Approximate values from a learned model for known or invented materials

Zr3NiLa2In3 in P-62m / ML-r²SCAN / bulk modulus B 78 GPa